C$_7$H$_8$N$_4$S (#4) by ML-r2SCAN+rVV10 → bulk modulus K 12.9 GPa
In(101) on top of C49-type HfSi$_2$(111) by ML-r2SCAN+rVV10 (remark: this method failed a lab check) → work of separation 1.32 J/m2
crystalline Tc$_3$Al gate on a-HfSiO$_4$, with 7 O/nm² at the interface by ML-r2SCAN (remark: a learned potential made the glass; this method failed a lab check) → metal gate effective work function 5.01 eV
strontium indium nickel antimonide (Sr$_2$In$_3$Ni$_{20}$Sb$_7$) (#12) by ML-r2SCAN → bulk modulus K 119 GPa